Task: estimate the ML-HSE result for C10Br10CdCl2N2 (P21/c).
Answer: predicted band gap 3.90 eV

Q: What does ML-GW (G₀W₀@r2SCAN) give for C21H17AsO (P21)?
A: The predicted band gap is 4.86 eV.

Q: What does ML-HSE give for C13H12N4O3Mo (No. 11)?
A: The predicted band gap is 3.27 eV.

Task: estimate the ML-HSE result for Ag6Cs2Ge9S25Si6 (No. 111).
Answer: predicted band gap 2.71 eV

Task: estimate the ML-HSE result for Cs3NbTeS3 (P1).
Answer: predicted band gap 2.77 eV

Task: estimate the ML model of an optimally tuned hybrid result for CaF8Y2 (No. 123).
Answer: predicted band gap 11.26 eV

Q: What does ML-HSE give for As4BeSi2Zn (No. 31)?
A: The predicted band gap is 1.15 eV.

Task: estimate the ML-DD-r2SCANH with spin-orbit coupling result for AlPo (No. 194).
Answer: predicted band gap 1.15 eV

Task: estimate the ML-HSE result for Ge3Rb4S10Te (No. 2).
Answer: predicted band gap 2.96 eV

Q: What does ML-DD-r2SCANH give for KMo2O8Pr (No. 82) (remark: 4f levels left out)?
A: The predicted band gap is 6.16 eV.

Q: What does ML-HSE give for CoIrSb6 (No. 201)?
A: The predicted band gap is 0.46 eV.

Q: What does ML-HSE give for KPbYBr6 (P-31c)?
A: The predicted band gap is 4.90 eV.